Task: estimate the ML-DFT-r2SCAN result for SrCdFeTaO6 in P21, No. 4.
Answer: predicted electronic band gap 1.79 eV

Task: estimate the ML-DFT-HSE06 result for a vacancy on the oxygen sublattice (V_O) in NaErO2 in R-3m, No. 166 (remark: further charges may be stable; 4f levels left out).
Answer: trap level E_t − E_v (0/+1) 4.21 eV

Task: estimate the ML-DFT-r2SCAN result for Zr2TiP2Pt(110) in I4/mcm, No. 140.
Answer: work function Φ 3.95 eV

Task: estimate the ML-r2SCAN+rVV10 result for Ba2Nb5O9(001) on a NbAu2(11-20) substrate (remark: this method failed a lab check).
Answer: work of separation (WoS) 1.91 J m-2

Task: estimate the ML-r2SCAN+D3 result for As12S39Se39Si10 glass (remark: a learned potential made the glass).
Answer: predicted bandgap without tail states 2.01 eV

Q: What does ML-DFT-r2SCAN give for YbP(001) in Pnma, No. 62?
A: The work function Φ is 3.82 eV.

Task: estimate the ML-DFT-r2SCAN result for magnesium in copper at 650 K.
Answer: ΔG_seg (bulk → GB) -0.46 eV

Q: What does ML-r2SCAN+U give for MgInGaF6 in P312, No. 149?
A: The hole effective mass is 1.61 m_0.

Task: estimate the ML-r2SCAN+rVV10 result for Al-Mg-K-O glass (cation ratio Al:Mg:K = 71:21:8) (remark: a learned potential made the glass).
Answer: formation energy relative to the pure elements -3.11 eV per atom

Task: estimate the ML-r2SCAN+rVV10 with HSE06 band edges result for Cu3Au(110) on a ScAl3N4(010) [wurtzite (11-20)] substrate (remark: this method failed a lab check).
Answer: electron barrier height 2.54 eV

Task: estimate the ML-DFT-r2SCAN result for Ca2Co2Ni15 in R-3m, No. 166.
Answer: rigidity modulus 77 GPa

Task: estimate the ML-DFT-r2SCAN result for LaGa3Al in R-3m, No. 166.
Answer: rigidity modulus 34.6 GPa